Output of a DFT surrogate for known or invented materials

At the ML-r²SCAN level, the (100) surface plane of barium technetium oxide Ba4Tc6O19 (I23, #197) shows a surface energy of 0.8 J/m².